These calculated values have been blurred a little, so none is exact

approximate hybrid DFT (HSE06) run on alpha-quartz SiO2 (P3_221), N-S pair (N_{O}–S_{O}) finished: binding energy of the complex for (N_{O}–S_{O})^{0} formed from N_{O}^{0} + S_{O}^{0} (positive means attraction) = -0.06 eV
approximate hybrid DFT (HSE06) run on monoclinic HfO2 (P2_1/c), Al-Sn pair (Al_{Hf}–Sn_{Hf}) finished: (0/-) CTL above the VBM = 0.66 eV
approximate hybrid DFT (HSE06) run on theta-Al2O3, Mg-vacancy pair (Mg_{Al}–V_{O}) finished: binding energy of the complex for EF at the CBM (positive means attraction) = 0.24 eV